Surrogate-model predictions

Crystal & Space group & Case & Theory & Result \\
\hline
monoclinic HfO2 & P21/c & Ti on Hf's site next to interstitial Co & ML-predicted HSE06 & pairing energy (neutral defects, > 0 is attractive) 1.06 eV \\
α-Al$_2$O$_3$ & - & Sr dopant on an Al site complexed with a Hf dopant on an Al site & ML-predicted HSE06 & pairing energy (E$_F$ at the CBM, > 0 is attractive) -0.04 eV \\
4H-SiC & - & vanadium at an interstitial site complexed with a Ti dopant on a Si site & surrogate HSE06 & pairing energy (neutral defects, > 0 is attractive) 1.07 eV \\